Estimated by a model fitted to DFT

film of ScPt3(100) (Pm-3m) on Ir(110) (Fm-3m) / ML-predicted r2SCAN+rVV10 / W_sep: 4.7 J m⁻²
film of Au(111) (Fm-3m) on VRh3(111) (Pm-3m) / ML-predicted r2SCAN+rVV10 / W_sep: 3.32 J m⁻²
film of ZnSe(100) (F-43m) on SrTiO3(110) (Pm-3m) / ML-predicted r2SCAN+rVV10 / W_sep: 0.68 J m⁻²
Ti(0001) bonded to Ti-terminated orthorhombic perovskite-type CaTiO3(010) / ML-predicted r2SCAN+rVV10 (remark: this method failed a lab check: a work of adhesion's change between two substrates) / W_sep: 3.13 J m⁻²
Im-3m V(100) on R-3m UO2F2(0001) / ML-predicted r2SCAN+rVV10 (remark: this method failed a lab check: work of separation) / W_sep: 1.9 J m⁻²
film of RuB2(110) (Pmmn) on Au(110) (Fm-3m) / ML-predicted r2SCAN+rVV10 / W_sep: 2.68 J m⁻²
Ir(111) bonded to MoN-terminated δ-MoN-type MoN(11−20) / ML-predicted r2SCAN+rVV10 (remark: this method has passed no lab check, and failed one on pairs that react) / W_sep: 4.18 J m⁻²
film of Al(111) (Fm-3m) on HfZrO4(10-2) (P2_1) [ferroelectric hafnia (210)] / ML-predicted r2SCAN+rVV10 (remark: this method failed a lab check: work of separation) / W_sep: 1.25 J m⁻²
film of Ge2As2Te5(0001) (P-3m1) on Zn2SnO4(010) (Imma) [spinel (110)] / ML-predicted r2SCAN+rVV10 / W_sep: 0.51 J m⁻²
film of Ca(111) (Fm-3m) on ScTe(10-13) (P6_3/mmc) / ML-predicted r2SCAN+rVV10 / W_sep: 1.22 J m⁻²
film of ZrN(100) (Fm-3m) on Pr2O2Te(103) (I4/mmm) / ML-predicted r2SCAN+rVV10 (remark: this method failed a lab check: work of separation) / W_sep: 1.27 J m⁻²
La(111) bonded to TiAl-terminated antiperovskite-type Ti3AlC(111) / ML-predicted r2SCAN+rVV10 (remark: this method has passed no lab check, and failed one on pairs that react) / W_sep: 2.52 J m⁻²
film of RbHgF3(110) (Pm-3m) on Na3OCl(110) (Pm-3m) / ML-predicted r2SCAN+rVV10 / W_sep: 1.33 J m⁻²
Pbcn Mo2C(010) on P42/nmc HfO2(100) / ML-predicted r2SCAN+rVV10 (remark: this method failed a lab check: work of separation) / W_sep: 2.27 J m⁻²
film of WN(10-12) (P-6m2) on BaSrTi2O6(110) (I4mm) [perovskite (100)] / ML-predicted r2SCAN+rVV10 (remark: this method failed a lab check: work of separation) / W_sep: 3.12 J m⁻²
film of LaYO3(100) (Pnma) on RbN3(112) (I4/mcm) / ML-predicted r2SCAN+rVV10 / W_sep: 0.86 J m⁻²
La(111) on LiCl(001) (rock salt structure) / ML-predicted r2SCAN+rVV10 (remark: this method failed a lab check: a work of adhesion's change between two substrates) / W_sep: 0.41 J m⁻²
film of Ba2MgWO6(111) (Fm-3m) on RbErO2(0001) (R-3m) / ML-predicted r2SCAN+rVV10 / W_sep: 0.85 J m⁻²
P63/mmc LaSeF(0001) on P63/mmc MnTe(0001) / ML-predicted r2SCAN+rVV10 / W_sep: 1.03 J m⁻²
Im-3m Na(110) on P63/mmc K3As(0001) / ML-predicted r2SCAN+rVV10 (remark: this method failed a lab check: work of separation) / W_sep: 0.33 J m⁻²
Pm-3m YZn(111) on Fm-3m Ca(111) / ML-predicted r2SCAN+rVV10 / W_sep: 1.56 J m⁻²
film of CuAu3(100) (Pm-3m) on MnO(100) (Fm-3m) / ML-predicted r2SCAN+rVV10 (remark: this method failed a lab check: work of separation) / W_sep: 1.28 J m⁻²
film of Li(100) (Im-3m) on Cu(100) (Fm-3m) / ML-predicted r2SCAN+rVV10 / W_sep: 2.09 J m⁻²
film of Mo2B(001) (I4/mcm) on ScAl3(100) (Pm-3m) / ML-predicted r2SCAN+rVV10 / W_sep: 4.65 J m⁻²